Neural-network predictions for materials that may not exist (not simulated directly)

Task: estimate the ML-r2SCAN with hybrid band edges result for amorphous Zr0.7P0.3O2.15 on SiGe3 (remark: a learned potential made the glass; this method failed a lab check).
Answer: conduction band offset (insulator relative to the semiconductor) 2.3 eV

Task: estimate the ML-r2SCAN with hybrid band edges result for a-Al0.8Y0.2O1.5 in contact with WS2 monolayer (remark: a learned potential made the glass; this method failed a lab check).
Answer: conduction band offset (insulator relative to the semiconductor) 2.1 eV

Q: What does ML-r2SCAN with hybrid band edges give for a-Al0.5B0.5O0.6N0.6 in contact with GaN (remark: a learned potential made the glass; this method failed a lab check)?
A: The conduction band offset (insulator relative to the semiconductor) is 2.9 eV.

Task: estimate the ML-r2SCAN with hybrid band edges result for amorphous Hf0.6Zn0.4O0.97N0.42 on 4H-SiC (remark: a learned potential made the glass; this method failed a lab check).
Answer: conduction band offset (insulator relative to the semiconductor) -0.2 eV

Task: estimate the ML-r2SCAN with hybrid band edges result for a-Zr0.7Al0.3O1.85 in contact with Si (remark: a learned potential made the glass; this method failed a lab check).
Answer: conduction band offset (insulator relative to the semiconductor) 1.3 eV

Q: What does ML-r2SCAN with hybrid band edges give for a-Mg0.7La0.3O1.15 in contact with 4H-SiC (remark: a learned potential made the glass; this method failed a lab check)?
A: The conduction band offset (insulator relative to the semiconductor) is 0.1 eV.

Task: estimate the ML-r2SCAN with hybrid band edges result for a-HfTiO4 in contact with 3C-SiC (remark: a learned potential made the glass; this method failed a lab check).
Answer: conduction band offset (insulator relative to the semiconductor) 1.3 eV

Q: What does ML-r2SCAN with hybrid band edges give for a-Zr0.6Hf0.4O1.22N0.52 in contact with InAlAs2 (remark: a learned potential made the glass; this method failed a lab check)?
A: The conduction band offset (insulator relative to the semiconductor) is 0.9 eV.

Task: estimate the ML-r2SCAN with hybrid band edges result for a-Be0.6Sr0.4O in contact with MoS2 monolayer (remark: a learned potential made the glass; this method failed a lab check).
Answer: conduction band offset (insulator relative to the semiconductor) 3.8 eV

Task: estimate the ML-r2SCAN with hybrid band edges result for a-B0.8Ca0.2O1.4 in contact with MoS2 monolayer (remark: a learned potential made the glass; this method failed a lab check).
Answer: conduction band offset (insulator relative to the semiconductor) 3.4 eV

Task: estimate the ML-r2SCAN with hybrid band edges result for a-CaTiO3 in contact with InAs (remark: a learned potential made the glass; this method failed a lab check).
Answer: conduction band offset (insulator relative to the semiconductor) 3.0 eV

Task: estimate the ML-r2SCAN with hybrid band edges result for a-Dy2Si2O7 in contact with InGaP2 (remark: a learned potential made the glass; this method failed a lab check; 4f levels left out).
Answer: conduction band offset (insulator relative to the semiconductor) 2.7 eV

Q: What does ML-r2SCAN with hybrid band edges give for a-Zr0.8Dy0.2Te1.9 in contact with MoS2 monolayer (remark: a learned potential made the glass; this method failed a lab check; 4f levels left out)?
A: The conduction band offset (insulator relative to the semiconductor) is 1.3 eV.

Q: What does ML-r2SCAN with hybrid band edges give for amorphous Ho0.7Ta0.3O1.8 on SiGe (remark: a learned potential made the glass; this method failed a lab check; 4f levels left out)?
A: The conduction band offset (insulator relative to the semiconductor) is 1.9 eV.

Task: estimate the ML-r2SCAN with hybrid band edges result for a-Ti0.8Zr0.2O2 in contact with GaN (remark: a learned potential made the glass; this method failed a lab check).
Answer: conduction band offset (insulator relative to the semiconductor) 0.7 eV

Task: estimate the ML-r2SCAN with hybrid band edges result for a-In0.7Hf0.3O1.65 in contact with GaN (remark: a learned potential made the glass; this method failed a lab check).
Answer: conduction band offset (insulator relative to the semiconductor) -0.8 eV

Q: What does ML-r2SCAN with hybrid band edges give for a-ScTaO4 in contact with Ge (remark: a learned potential made the glass; this method failed a lab check)?
A: The conduction band offset (insulator relative to the semiconductor) is 2.2 eV.

Task: estimate the ML-r2SCAN with hybrid band edges result for a-Sc0.9Al0.1O1.29N0.14 in contact with 4H-SiC (remark: a learned potential made the glass; this method failed a lab check).
Answer: conduction band offset (insulator relative to the semiconductor) 0.5 eV

Q: What does ML-r2SCAN with hybrid band edges give for a-Ge0.8Tm0.2O1.9 in contact with GaN (remark: a learned potential made the glass; this method failed a lab check; 4f levels left out)?
A: The conduction band offset (insulator relative to the semiconductor) is 1.1 eV.

Task: estimate the ML-r2SCAN with hybrid band edges result for a-Dy0.6Pr0.4O1.5 in contact with 4H-SiC (remark: a learned potential made the glass; this method failed a lab check; 4f levels left out).
Answer: conduction band offset (insulator relative to the semiconductor) -0.2 eV

Task: estimate the ML-r2SCAN with hybrid band edges result for a-Hf0.8Mg0.2O1.8 in contact with GaN (remark: a learned potential made the glass; this method failed a lab check).
Answer: conduction band offset (insulator relative to the semiconductor) 1.9 eV

Task: estimate the ML-r2SCAN with hybrid band edges result for a-P0.7Zr0.3O2.35 in contact with GaN (remark: a learned potential made the glass; this method failed a lab check).
Answer: conduction band offset (insulator relative to the semiconductor) 3.6 eV

Q: What does ML-r2SCAN with hybrid band edges give for a-Ta0.6Si0.4O2.3 in contact with Ge (remark: a learned potential made the glass; this method failed a lab check)?
A: The conduction band offset (insulator relative to the semiconductor) is 2.0 eV.

Q: What does ML-r2SCAN with hybrid band edges give for amorphous Nb0.8Ti0.2O2.06N0.23 on Ge (remark: a learned potential made the glass; this method failed a lab check)?
A: The conduction band offset (insulator relative to the semiconductor) is 0.9 eV.

Task: estimate the ML-r2SCAN with hybrid band edges result for a-Tm2O3 in contact with InAlAs2 (remark: a learned potential made the glass; this method failed a lab check; 4f levels left out).
Answer: conduction band offset (insulator relative to the semiconductor) 1.6 eV

Task: estimate the ML-r2SCAN with hybrid band edges result for amorphous Er0.7Zr0.3O1.65 on monolayer MoSe2 (remark: a learned potential made the glass; this method failed a lab check; 4f levels left out).
Answer: conduction band offset (insulator relative to the semiconductor) 2.7 eV

Q: What does ML-r2SCAN with hybrid band edges give for a-Nb2Sr2O7 in contact with InSb (remark: a learned potential made the glass; this method failed a lab check)?
A: The conduction band offset (insulator relative to the semiconductor) is 2.7 eV.

Q: What does ML-r2SCAN with hybrid band edges give for a-Ho0.9Ti0.1O1.55 in contact with GaN (remark: a learned potential made the glass; this method failed a lab check; 4f levels left out)?
A: The conduction band offset (insulator relative to the semiconductor) is 1.4 eV.

Task: estimate the ML-r2SCAN with hybrid band edges result for a-B2Sn2O7 in contact with MoS2 monolayer (remark: a learned potential made the glass; this method failed a lab check).
Answer: conduction band offset (insulator relative to the semiconductor) -0.2 eV

Q: What does ML-r2SCAN with hybrid band edges give for a-Zr0.6Sn0.4O2 in contact with SiGe3 (remark: a learned potential made the glass; this method failed a lab check)?
A: The conduction band offset (insulator relative to the semiconductor) is 0.8 eV.

Task: estimate the ML-r2SCAN with hybrid band edges result for a-Hf0.7Ge0.3O1.45N0.36 in contact with InGaAs2 (remark: a learned potential made the glass; this method failed a lab check).
Answer: conduction band offset (insulator relative to the semiconductor) 2.4 eV

Task: estimate the ML-r2SCAN with hybrid band edges result for amorphous Mg0.6Zr0.4O1.4 on GaN (remark: a learned potential made the glass; this method failed a lab check).
Answer: conduction band offset (insulator relative to the semiconductor) 1.5 eV